# Learned estimates of DFT results for real and hypothetical materials (not calculations)

## WIr₃ on Cd₂SeTe(001)
ML-DFT-r2SCAN results
interface energy: 1.60 J/m²

## CoSn₂ on AlGaSb₂(110)
ML-DFT-r2SCAN results
interface energy: 0.61 J/m²